# Learned estimates of DFT results for possibly hypothetical materials (not first-principles results)

Formula & Symmetry & Theory & Absolute DOS spin polarization at E$_F$ [%] \\
\hline
Mn$_3$Sn & Pm-3m & ML-DFT-r2SCAN & 2 \\
Al$_{14}$IrLa$_4$Rh & R-3m & ML-DFT-r2SCAN & 4 \\
O$_5$RuTe & R-3m & ML-r2SCAN+rVV10 & 1 \\
Ba$_5$KN$_{12}$TaTi$_4$V & P4mm & ML-DFT-r2SCAN & 1 \\
As$_3$Co$_4$Ge & P4/mmm & ML-DFT-r2SCAN & 16 \\
CoLi$_3$Re$_4$Rh$_4$Si$_4$ & P-43m & ML-DFT-r2SCAN & 16 \\
B$_6$CoRe$_6$V & P-42$_1$m & ML-r2SCAN+rVV10 & 1 \\
Cs12O3Np2 & R-3m & ML-r2SCAN+rVV10 & 5 \\
Ga4Fe3Bi5 & Amm2 & ML-DFT-r2SCAN & 1 \\
eta-CNi$_2$W$_4$ & - & ML-DFT-r2SCAN & 8 \\
Hg$_3$Ru$_4$Se$_{12}$ & Im-3 & ML-DFT-r2SCAN & 19 \\
Ni6FeTe8Br3 & P-3m1 & ML-r2SCAN+rVV10 & 2 \\